{"formula": "BaLi2SiS4 (100)", "sg": "No. 23", "case": "from the bulk band edges", "xc": "ML-hybrid DFT (HSE06)", "ionization energy [eV]": 6.68}
{"formula": "MgBaO2 (101)", "sg": "No. 141", "case": "from the bulk band edges", "xc": "ML-DFT (r2SCAN)", "ionization energy [eV]": 3.62}
{"formula": "gadolinium scandium oxide (21-30)", "sg": "No. 194", "case": "from the bulk band edges", "xc": "ML-hybrid DFT (HSE06)", "ionization energy [eV]": 5.99}
{"formula": "europous bromide (011)", "sg": "No. 62", "case": "from the bulk band edges", "xc": "ML-hybrid DFT (HSE06)", "ionization energy [eV]": 5.39}
{"formula": "Ca2MgO3 (10-1)", "sg": "No. 15", "case": "from the bulk band edges", "xc": "ML-DFT (r2SCAN)", "ionization energy [eV]": 4.49}
{"formula": "Y2MgS4", "sg": "Fd-3m", "case": "(110) surface, from the bulk band edges", "xc": "ML-hybrid DFT (HSE06)", "ionization energy [eV]": 6.71}
{"formula": "Na2PbP2O7", "sg": "P-1", "case": "(12-1) surface, from the bulk band edges", "xc": "ML-hybrid DFT (HSE06)", "ionization energy [eV]": 7.50}
{"formula": "Ca3BaO4 (102)", "sg": "No. 47", "case": "from the bulk band edges", "xc": "ML-DFT (r2SCAN)", "ionization energy [eV]": 3.61}
{"formula": "CsRbPtI6 (010)", "sg": "No. 9", "case": "from the bulk band edges", "xc": "ML-r²SCAN+rVV10", "ionization energy [eV]": 5.92}
{"formula": "ZrO(SeO3)", "sg": "No. 62", "case": "(210) face, from the bulk band edges", "xc": "ML-DFT (r2SCAN)", "ionization energy [eV]": 7.35}
{"formula": "Al3C2N (102)", "sg": "No. 10", "case": "from the bulk band edges", "xc": "ML-hybrid DFT (HSE06)", "ionization energy [eV]": 4.23}
{"formula": "Sr3SiBi3 (10-11)", "sg": "No. 148", "case": "from the bulk band edges", "xc": "ML-DFT (r2SCAN)", "ionization energy [eV]": 3.46}
{"formula": "platinic oxide (0001)", "sg": "No. 164", "case": "from the bulk band edges", "xc": "ML-r²SCAN+rVV10", "ionization energy [eV]": 7.58}
{"formula": "Ca2Ta6CdO12 (01-1)", "sg": "No. 1", "case": "from the bulk band edges", "xc": "ML-hybrid DFT (HSE06)", "ionization energy [eV]": 3.83}
{"formula": "Bi2OS2 (101)", "sg": "No. 129", "case": "from the bulk band edges", "xc": "ML-hybrid DFT (HSE06)", "ionization energy [eV]": 5.29}
{"formula": "FeVMoO7 (100)", "sg": "No. 2", "case": "from the bulk band edges", "xc": "ML-r²SCAN+U", "ionization energy [eV]": 8.15}